Surrogate-model predictions

{"compound": "tetragonal TaAs(101) covered by orthorhombic Cu3Sn(001)", "method": "ML-predicted r2SCAN+rVV10", "work of separation (WoS) [J m-2]": 2.06}
{"compound": "film of K(110) on BaF2(111)", "method": "ML-predicted r2SCAN+rVV10", "remark": "this method failed a lab check: a work of adhesion's change between two substrates", "interfacial cleavage energy [J m-2]": 0.3}
{"compound": "Pnma Pt3Ge2(101) on Fm-3m SrO(100)", "method": "ML-predicted r2SCAN+rVV10", "remark": "this method failed a lab check: work of separation", "work of separation (WoS) [J m-2]": 1.08}
{"compound": "half-Heusler LiZnN(110) covered by rhombohedral Al2O3(01-12)", "method": "ML-predicted r2SCAN+rVV10", "work of separation (WoS) [J m-2]": 1.89}
{"compound": "hexagonal NdGa2(0001) covered by tetragonal FeNi(001)", "method": "ML-predicted r2SCAN+rVV10", "work of separation (WoS) [J m-2]": 3.13}
{"compound": "tetragonal AgAlSe2(101) covered by B2 YAg(100)", "method": "ML-predicted r2SCAN+rVV10", "remark": "this method failed a lab check: work of separation", "work of separation (WoS) [J m-2]": 2.35}
{"compound": "body-centered tetragonal In(101) covered by cubic SrMg(111)", "method": "ML-predicted r2SCAN+rVV10", "work of separation (WoS) [J m-2]": 1.59}
{"compound": "fluorite ThO2(111) covered by tetragonal ZrH2(101)", "method": "ML-predicted r2SCAN+rVV10", "remark": "this method failed a lab check: work of separation", "work of separation (WoS) [J m-2]": 0.87}
{"compound": "Fm-3m Ca(100) on P4/mbm Hf3Si2(111)", "method": "ML-predicted r2SCAN+rVV10", "work of separation (WoS) [J m-2]": 1.98}
{"compound": "cubic CsBr(110) covered by trigonal Ta2C(10-10)", "method": "ML-predicted r2SCAN+rVV10", "remark": "this method failed a lab check: work of separation", "work of separation (WoS) [J m-2]": 0.77}
{"compound": "film of La(001) on anatase-type TiO2(001)", "method": "ML-predicted r2SCAN+rVV10", "remark": "this method failed a lab check: a work of adhesion's change between two substrates", "interfacial cleavage energy [J m-2]": 2.21}
{"compound": "fcc Au(110) covered by hexagonal Zn(0001)", "method": "ML-predicted r2SCAN+rVV10", "work of separation (WoS) [J m-2]": 2.19}